{"compound": "La8Co2Pt3", "space_group": "C2/m", "system": "La and Pt on each other's sites, charge: 0", "method": "ML-DFT (r2SCAN)", "defect formation energy E_form of a closely spaced antisite pair [eV]": 2.81}
{"compound": "Ca4Bi2O(001) grown on AlF3(11-20)", "method": "ML-r2SCAN+rVV10", "remark": "this method failed a lab check", "work of separation per unit area [J/m^2]": 0.63}
{"compound": "Mn2Be8InGeTe8S5", "space_group": "I-4", "method": "ML-r2SCAN+rVV10 and HSE06", "low-frequency dielectric constant": 9.6}
{"compound": "SrTiO3", "space_group": "R-3", "method": "ML-r2SCANh", "high-frequency relative permittivity": 4.05}
{"compound": "Ca4Si2Sb2CO13", "space_group": "Pna21", "method": "ML-r2SCAN+rVV10", "shear elastic modulus [GPa]": 39.7}
{"compound": "TaV2/Ge(100) Schottky contact", "method": "ML-DFT (r2SCAN)", "interface energy per unit area [J/m^2]": 0.37}
{"compound": "ThSrP2", "space_group": "R-3m", "method": "ML-DFT (r2SCAN)", "high-frequency dielectric constant ε_∞ (r2SCAN)": 10.9}
{"compound": "Y3Sb7Te7Ir2Rh8", "space_group": "P21/m", "method": "ML-r2SCAN, quasi-harmonic to first order", "α_V/3 at 300 K (r2SCAN) [10⁻⁶/K]": 10.4}
{"compound": "Ni(001) on WC-ended W2C(110) (ζ-Fe2N structure)", "method": "ML-r2SCAN+rVV10", "remark": "this method failed a lab check", "interface separation energy [J/m^2]": 4.61}
{"compound": "Hf2Si/GaN(0001) Schottky contact", "method": "ML-DFT (r2SCAN)", "interface energy per unit area [J/m^2]": -1.29}
{"compound": "ZnMo3N6", "space_group": "P63/mcm", "system": "(21-31) surface", "method": "ML-DFT (PBEsol)", "surface energy σ [J/m^2]": 0.94}
{"compound": "In0.625Al0.0625Ga0.3125P–Al0.875Ga0.125As0.875P0.125 heterointerface on a (001) GaP0.625Sb0.375 substrate", "method": "ML-HSE06 + SOC", "remark": "this method failed a lab check", "valence band discontinuity ΔE_v (positive if higher in In0.625Al0.0625Ga0.3125P) [eV]": 0.02}